Estimates, from a fitted model

# ML-estimated elastic constant C44 [GPa]; ML-estimated thermal conductivity [W/m·K]; ML-estimated Debye temperature [K]
MnNiPd: 94 46 340
Mn2.43Fe0.47Mg0.0012Ca0.1188Al1.98Si3O12: 96 4.3 730
Mn0.29Fe0.71: 132 17 440
TiIr0.8736Pd0.0364: 96 18 340
Fe0.3Mn0.7: 120 11 430
Hf0.7B0.3: 99 23 330
Ba3Lu2H3I9: 9.3 0.9 140
Ir0.8Rh0.2: 241 130 420
La3Sb5O12: 28.3 1.8 290
KCaF3: 20.5 4.4 420
SrMg2V2O8: 48.6 2.6 490
Gd2Zn3Te6: 20.9 0.9 190
LiCdF3: 25.6 2.6 360
GeO: 42.5 6.4 380
BaAg2F4: 12.0 0.78 190